Estimates for ideal, clean interfaces

| compound | method | remark | interfacial work of separation [J/m2] |
|---|---|---|---|
| film of tetragonal Hf2Ge(112) on WC-type ZrTe(10-10) | estimated r2SCAN+rVV10 | - | 1.4 |
| film of tetragonal AlGaAs2(001) [zincblende (100)] on orthorhombic Cs2Se3(010) | estimated r2SCAN+rVV10 | - | 0.6 |
| film of CrB-type TaB(001) on hexagonal Tc(10-11) | estimated r2SCAN+rVV10 | - | 5.6 |
| Pb(111)/OsB2(210) (ruthenium diboride structure) | estimated r2SCAN+rVV10 | this method has passed no lab check, and failed one on pairs that react | 1.5 |
| film of hexagonal TaSi2(10-10) on tetragonal Mn2Au(001) | estimated r2SCAN+rVV10 | - | 3.5 |
| film of hexagonal HfB2(10-11) on hexagonal Hf3Al3C5(0001) | estimated r2SCAN+rVV10 | - | 3.2 |
| film of tetragonal PdHg(111) on hexagonal Co(0001) | estimated r2SCAN+rVV10 | - | 2.8 |
| I41/amd WB(001) on Pnma CuSbS2(001) | estimated r2SCAN+rVV10 | this method failed a lab check: work of separation | 1.5 |